Estimated by a model fitted to DFT

crystal, method, remark, result
TaN(11-20) (P-6m2)/Ru2Si(100) (Pnma), ML-predicted r²SCAN+rVV10, -, work of separation (WoS) 4.52 J m⁻²
TiSb2(101) (I4/mcm)/Cu3Al(100) (Pmmn), ML-predicted r²SCAN+rVV10, -, work of separation (WoS) 1.98 J m⁻²
Pm-3m ZrRu(110) on I-42d CuInS2(110), ML-predicted r²SCAN+rVV10, this method failed a lab check: work of separation, work of separation (WoS) 2.45 J m⁻²
HfSiS(001) (P4/nmm)/HfO2(100) (Pca21), ML-predicted r²SCAN+rVV10, this method failed a lab check: work of separation, work of separation (WoS) 1.85 J m⁻²
Mo3Si(111) (Pm-3n)/MoSe2(0001) (P63/mmc), ML-predicted r²SCAN+rVV10, this method failed a lab check: work of separation, work of separation (WoS) 1.42 J m⁻²
Pm-3m SrTl(110) on Pm-3m TaIr3(110), ML-predicted r²SCAN+rVV10, -, work of separation (WoS) 3.39 J m⁻²
Tm(0001) (P63/mmc)/Ti2GaN(0001) (P63/mmc), ML-predicted r²SCAN+rVV10, -, work of separation (WoS) 3.47 J m⁻²
HfZrO4(001) (P21) [ferroelectric hafnia (100)]/GeTe(110) (Fm-3m), ML-predicted r²SCAN+rVV10, -, work of separation (WoS) 0.45 J m⁻²
SrHg(100) (Pm-3m)/Ba4Sb2O(001) (I4/mmm), ML-predicted r²SCAN+rVV10, this method failed a lab check: work of separation, work of separation (WoS) 0.71 J m⁻²
Tc(10-10) (P63/mmc)/TaGe2(0001) (P6222), ML-predicted r²SCAN+rVV10, -, work of separation (WoS) 4.28 J m⁻²
AgMg(110)/Y2Si2O7(110) (thortveitite structure) interface, ML-predicted r²SCAN+rVV10, this method failed a lab check: a work of adhesion's change between two substrates, interfacial cleavage energy 1.05 J m⁻²
Fm-3m LaTe(100) on Fd-3m Si(110), ML-predicted r²SCAN+rVV10, this method failed a lab check: work of separation, work of separation (WoS) 1.68 J m⁻²